Estimates for ideal, clean interfaces

At the ML-estimated r²SCAN+rVV10 level, Ag$_2$F(10$\bar{1}$0) on a NbO(100) substrate shows a separation work of 3.1 J/m^2.

At the ML-estimated r²SCAN+rVV10 level, P63/mmc Os(10-10) on Immm Ti3B4(001) shows a separation work of 4.8 J/m^2.

At the ML-estimated r²SCAN+rVV10 level, CuAu(101) on β-gallia-type Ga$_2$O$_3$(100) (remark: this method failed a lab check: a work of adhesion's change between two substrates) shows an ideal work of separation (W$_{sep}$) of 0.8 J/m^2.

According to ML-estimated r²SCAN+rVV10, Pmmn TaNi3(010) on P63/mmc TiSe(10-10) has a separation work of 3 J/m^2.

According to ML-estimated r²SCAN+rVV10, Cc Cu2SiSe3(010) on R-3c AlF3(10-14) has a separation work of 0.6 J/m^2.

According to ML-estimated r²SCAN+rVV10, Ca$_2$Nb$_2$O$_7$(110) on a MgTe$_2$(110) substrate has a separation work of 0.5 J/m^2.

According to ML-estimated r²SCAN+rVV10, Zr$_5$Te$_4$(110) on an Ir$_3$Si$_4$(100) substrate has a separation work of 1.6 J/m^2.

At the ML-estimated r²SCAN+rVV10 level, VH$_2$(111) on an In(001) substrate shows a separation work of 1.2 J/m^2.

At the ML-estimated r²SCAN+rVV10 level, ZrB$_2$(0001) on a Rb$_2$S(110) substrate (remark: this method failed a lab check: work of separation) shows a separation work of 1.2 J/m^2.

According to ML-estimated r²SCAN+rVV10, TaNi$_3$(010) on a rhombohedral InSe(0001) substrate (remark: this method failed a lab check: work of separation) has a separation work of 1.6 J/m^2.

According to ML-estimated r²SCAN+rVV10, BaCl$_2$(100) on a cubic GaN(100) substrate has a separation work of 1.6 J/m^2.

At the ML-estimated r²SCAN+rVV10 level, CoGa(110) on a LaPt$_2$(111) substrate shows a separation work of 2.7 J/m^2.

According to ML-estimated r²SCAN+rVV10, Nb$_2$Se(100) on a Nb$_2$O$_5$(001) substrate (remark: this method failed a lab check: work of separation) has a separation work of 1.3 J/m^2.

According to ML-estimated r²SCAN+rVV10, P63mc PbI2(0001) on R-3m NaLuS2(0001) has a separation work of 0.3 J/m^2.

According to ML-estimated r²SCAN+rVV10, YB$_2$(11$\bar{2}$0) on a SnTe(111) substrate (remark: this method failed a lab check: work of separation) has a separation work of 1.6 J/m^2.

According to ML-estimated r²SCAN+rVV10, Pb(001) on LaOBr(001) (matlockite structure) (remark: this method failed a lab check: a work of adhesion's change between two substrates) has an ideal work of separation (W$_{sep}$) of 0.3 J/m^2.

At the ML-estimated r²SCAN+rVV10 level, Sn(100) on LiYF$_4$(101) (remark: this method failed a lab check: a work of adhesion's change between two substrates) shows an ideal work of separation (W$_{sep}$) of 0.3 J/m^2.

According to ML-estimated r²SCAN+rVV10, Gd$_2$BiO$_2$(001) on a MgAl$_2$C$_2$(10$\bar{1}$1) substrate (remark: this method failed a lab check: work of separation) has a separation work of 1.4 J/m^2.

According to ML-estimated r²SCAN+rVV10, Sm$_2$O$_2$Se(01$\bar{1}$1) on a Li$_2$CeP$_2$(10$\bar{1}$1) substrate has a separation work of 0.9 J/m^2.

According to ML-estimated r²SCAN+rVV10, Pt(110) on a Ba$_2$ZnAs$_2$(010) substrate (remark: this method failed a lab check: work of separation) has a separation work of 2.2 J/m^2.

According to ML-estimated r²SCAN+rVV10, Na$_3$As(0001) on an YOF(0001) substrate has a separation work of 0.3 J/m^2.

At the ML-estimated r²SCAN+rVV10 level, TaB(010) on a NiGe(101) substrate shows a separation work of 4.3 J/m^2.

At the ML-estimated r²SCAN+rVV10 level, Co$_2$AlSi$_2$(0001) on a trigonal La$_2$O$_3$(01$\bar{1}$1) substrate (remark: this method failed a lab check: work of separation) shows a separation work of 1.6 J/m^2.

According to ML-estimated r²SCAN+rVV10, ZrTe(10$\bar{1}$0) on a Hf$_3$AlN(001) substrate has a separation work of 1.5 J/m^2.

According to ML-estimated r²SCAN+rVV10, Hf(10$\bar{1}$1) on a Cu$_3$Sn(100) substrate has a separation work of 3.3 J/m^2.

At the ML-estimated r²SCAN+rVV10 level, HfTe$_3$(001) on a ZrRu(100) substrate shows a separation work of 2.8 J/m^2.

At the ML-estimated r²SCAN+rVV10 level, LaRh$_2$(100) on a NaMgF$_3$(010) substrate (remark: this method failed a lab check: work of separation) shows a separation work of 0.9 J/m^2.

At the ML-estimated r²SCAN+rVV10 level, HfN(100) on an IrO$_2$(100) substrate shows a separation work of 4.2 J/m^2.

At the ML-estimated r²SCAN+rVV10 level, Ir(110) on a Ni$_2$In$_3$(0001) substrate shows a separation work of 4.1 J/m^2.

At the ML-estimated r²SCAN+rVV10 level, Ta(100) on a Bi$_2$MgO$_6$(110) substrate (remark: this method failed a lab check: work of separation) shows a separation work of 8.5 J/m^2.

According to ML-estimated r²SCAN+rVV10, Ti$_4$O$_5$(100) on a GaAs(111)A substrate (remark: this method failed a lab check: work of separation) has a separation work of 1.9 J/m^2.

At the ML-estimated r²SCAN+rVV10 level, Na(110) on LaScO$_3$(001) (remark: this method failed a lab check: a work of adhesion's change between two substrates) shows an ideal work of separation (W$_{sep}$) of 0.6 J/m^2.